Estimated by a model fitted to DFT

Calculations on the Ti-Nb pair (Ti_Zn–Nb_Zn) in wurtzite ZnO with estimated HSE06 (remark: shallow levels aren't counted) yield a trap level Et − Ev (+4/+3) of 1.19 eV.